Surrogate-model predictions

## WC(11-20)/Ta3B2(110)
ML-estimated r²SCAN+rVV10 results
work of separation: 5.17 J/m²

## Zn2PN3(100)/Ba2PbO4(110)
ML-estimated r²SCAN+rVV10 results
work of separation: 1.19 J/m²

## RhTe(10-10)/cubic GeTe(110)
ML-estimated r²SCAN+rVV10 results
remark: this method failed a lab check: work of separation
work of separation: 0.85 J/m²

## Ag(110)/PdCoO2(01-12)
ML-estimated r²SCAN+rVV10 results
work of separation: 1.56 J/m²